| Compound | Space group | Functional | Density of states at the Fermi level with spin-orbit coupling [per eV per atom] |
|---|---|---|---|
| MgHfPd2 | P4/mmm | ML-r2SCAN meta-GGA | 0.532 |
| Co2Gd3Ge7 | Cmmm, no. 65 | ML-r2SCAN meta-GGA | 0.446 |
| Au6RhTi2Tl2Tm2 | Pmm2, no. 25 | ML-r2SCAN meta-GGA | 0.490 |
| NiZnSb6 | R-3 | ML-r2SCAN meta-GGA | 0.487 |
| Ge3In2N4SbSnSr2 | P4/mmm, no. 123 | ML-r2SCAN meta-GGA | 0.140 |
| As4IrLa2Ni3 | P-4m2, no. 115 | ML-r2SCAN meta-GGA | 0.388 |
| MnInHfTe3 | Cmcm | ML-r2SCAN+rVV10 | 0.323 |
| AuCuIn6Pd2 | P21/c, no. 14 | ML-r2SCAN meta-GGA | 0.347 |